Estimates, from a fitted model

Columns: ML-estimated work function [eV]; ML-estimated formation energy [eV per atom]; ML-estimated volume per atom [Å³]; ML-estimated incompressibility [GPa]
La9CoPt6Au2 | 2.76 -0.9 25.1 80
Si3Ag | 4.64 0.06 18.76 90
LiB2 | 3.52 -0.23 9.19 100
Er0.6Tb0.4 | 3.06 -0.08 31.0 42.5
Fe3Y2Na3Sb2As3 | 2.98 -0.68 21.7 48.0
Sb0.9958Se0.0042 [Cmce, orthorhombic] | 4.62 -0.01 30.3 38.3
Te4Sb0.8P0.2 | 4.89 -0.04 32.7 28.9
Er0.6Y0.4 | 3.12 -0.09 31.5 42.9
CaCo0.5V0.5O3 | 4.86 -2.6 11.04 147
P0.98Sb0.02 | 4.42 -0.01 20.3 25.1
PrNiSb | 3.55 -0.9 22.5 82
Ca0.06Ce0.94 | 2.89 -0.06 34.1 20.9
Ba0.8Sr0.2O | 2.67 -2.9 20.2 78
La0.11Sc0.89B6 | 4.51 -0.45 9.27 175
CdBr | 4.69 -0.80 29.2 21.2
La0.88Sr0.12B6 | 2.60 -0.53 10.33 170
Ce0.8Sm0.2B6.2 | 2.62 -0.53 10.06 172
BaAs2O6 | 5.32 -2.0 13.83 91
Hf3Eu4LiP6I3 | 3.44 -1.5 25.7 47.6
CePS4 | 4.60 -1.3 23.5 43.3
Pd2Ni3Na2O6 | 4.63 -1.2 11.10 113
NiMnBa3O6 | 3.77 -2.5 14.94 112
Sm4SbTe2Se | 3.58 -1.7 29.7 55
Eu2CaAs2 | 2.78 -1.4 29.3 46.7